anti-bixbyite Mg3N2, Li-for-Mg substitution, growth conditions giving the lowest defect formation energy | ML-r2SCAN with HSE06 band edges (remark: further charges may be stable) | E_form (E_F at midgap): 1.48 eV
triclinic FeO6ScSr3 [P1, triclinic] | ML-GW (G0W0@r2SCAN) | estimated electronic band gap: 3.47 eV
trigonal Br6KNaPu [P-31c, trigonal] | ML-r2SCAN+rVV10 | effective hole mass: 10.1 m0
a-Si21.4In14.3O64.3 | ML-r2SCAN (remark: a learned potential made the glass) | formation energy per atom (ΔE_f): -2.59 eV/atom
cubic LiS2Sb [Fd-3m, cubic] | ML-r2SCAN | bulk modulus: 50.7 GPa
SrPt2Zn2 [Cm] | ML-r2SCAN | bulk modulus: 90 GPa
monoclinic ordered KNa0.25Li0.75O [Cm, monoclinic] | ML-r2SCAN | ε_∞ (r2SCAN): 2.85
orthorhombic AlSb3Sr3 [Cmce, orthorhombic], Li-for-Sr substitution | ML-HSE06 (remark: further charges may be stable) | acceptor ionization energy (0/-1): 0.05 eV